Predictions of a model fitted to DFT for materials that may not exist.

crystal  symmetry  case  theory  remark  result
NiMn3Co4  I4/mmm  -  ML-r2SCAN  -  magnitude of the spin polarization at the Fermi level 44.6 %
La1 Pd9 Sb2  #123  -  ML-r2SCAN  -  product of resistivity and mean free path 24.0 ×10⁻¹⁶ Ω m²
Ca1 Mn1 S1 Te1  #186  -  ML-r2SCAN shifted to the HSE06 gap  -  optical birefringence at 589 nm 0.117
C6 Cd1 F15 N9 O3  #107  -  ML-r2SCAN+rVV10  -  theoretical density 2.43 g/cm^3
Br6 Cs5 I4 K2 Na2 Tl1  #12  -  ML-r2SCAN+rVV10  -  volume 42.7 Å³/atom
Au4 Ba1 Ta1  #216  -  ML-r2SCAN  -  imaginary relative permittivity (2nk) at 633 nm 20.5
F8 O1 P2  #13  -  ML-r2SCAN+rVV10 shifted to the HSE06 gap  -  direct optical absorption coefficient α at λ = 589 nm 0.0 per μm
Al1 In1 Te3  #9  ruthenium atom occupying an aluminum lattice site  ML-DD-RSH-CAM  further charges may be stable  transition level ε(0/-) measured down from the CBM 0.92 eV
Ba2 Ge1 Pd4 Sb3  #115  -  ML-r2SCAN  -  reflectance at the dip 22.0 %
C4H6Cl2I2OAs  P-1  -  ML-r2SCAN+rVV10  -  average acoustic velocity 1.57 km/s
Cu1 Mg2 Pt1 Zn4  #38  -  ML-r2SCAN  -  shear-wave speed cs 2.10 km/s
Al2 Fe3 Ge3 O12  #230  -  ML-r2SCAN+U  -  bulk/shear modulus ratio 2.17